Neural-network predictions for materials that may not exist (not simulated directly):

CaLa12Y3 [P4/mmm, No. 123]
functional: ML-DFT-r2SCAN
formation energy: 0.03 eV per atom

F4GeH6N2 [P21/c, No. 14]
functional: ML-DFT-HSE06
predicted band gap: 7.74 eV